# Learned estimates of DFT results for possibly hypothetical materials

At the ML-r²SCAN+rVV10 level, Li<sub>2</sub>Pt(OH)<sub>6</sub> (lithium hexahydroxoplatinate(IV)) in P-3, no. 147 shows an electron effective mass m* of 1.7 m_e.
According to ML-r²SCAN+U, MgCoF5 in P1 has an electron effective mass m* of 37 m_e.
At the ML-r²SCAN+rVV10 level, Fr<sub>2</sub>K<sub>2</sub>Sn<sub>2</sub>GeS<sub>7</sub> in C2/m, no. 12 shows an electron effective mass m* of 1.1 m_e.
According to ML-r²SCAN+rVV10, BaCdSnSe<sub>4</sub> in Pnn2, no. 34 has an electron effective mass m* of 0.4 m_e.
According to ML-r2SCAN, Ba<sub>2</sub>CaY<sub>2</sub>Cu<sub>2</sub>PdO<sub>10</sub> in C2/m, no. 12 has an electron effective mass m* of 11 m_e.
According to ML-r2SCAN, Pr<sub>3</sub>Si<sub>2</sub>Se<sub>8</sub>I in C2/c, no. 15 has an electron effective mass m* of 1.3 m_e.
At the ML-r²SCAN+rVV10 level, Fr<sub>2</sub>TlTaO<sub>4</sub> in P-1, no. 2 shows an electron effective mass m* of 0.8 m_e.
At the ML-r2SCAN level, KYMg2S4 in P-3m1 shows an electron effective mass m* of 0.7 m_e.
According to ML-r2SCAN, Na<sub>2</sub>OsF<sub>7</sub> in P2<sub>1</sub>/c, no. 14 has an electron effective mass m* of 33 m_e.
At the ML-r²SCAN+rVV10 level, Si<sub>6</sub>H<sub>11</sub>Cl<sub>3</sub>O<sub>2</sub> in P2<sub>1</sub>, no. 4 shows an electron effective mass m* of 2.4 m_e.
According to ML-r²SCAN+rVV10, Mg<sub>3</sub>ZnCd<sub>4</sub>Se<sub>8</sub> in I-42m, no. 121 has an electron effective mass m* of 0.17 m_e.
According to ML-r²SCAN+rVV10, C<sub>10</sub>H<sub>8</sub>CoN<sub>14</sub> in P4<sub>2</sub>/mnm, no. 136 has an electron effective mass m* of 16 m_e.
At the ML-r2SCAN level, SrOsI2F4 in Cmc21 shows an electron effective mass m* of 21 m_e.
At the ML-r²SCAN+rVV10 level, NaSb<sub>2</sub>PaS<sub>6</sub> in R3, no. 146 shows an electron effective mass m* of 20 m_e.
At the ML-r2SCAN level, Li<sub>14</sub>Cu<sub>4</sub>WN<sub>8</sub> in P1, no. 1 shows an electron effective mass m* of 0.8 m_e.
At the ML-r2SCAN level, K<sub>8</sub>Cd<sub>3</sub>N<sub>42</sub> in C2/m, no. 12 shows an electron effective mass m* of 3 m_e.